Values estimated by a neural network for known or invented materials (not calculations)

When I41md NbP(001) on I-42d CuPN2(110) is calculated with ML-r2SCAN+rVV10 (remark: this method failed a lab check), the work of separation is 3.54 J/m².